Estimated by a model fitted to DFT

Compound	Symmetry	System	Functional	Binding energy (positive if they attract) (between neutral defects) [eV]
monoclinic HfO2	P21/c	Be on Hf's site next to La on Hf's site	ML-HSE06	1.95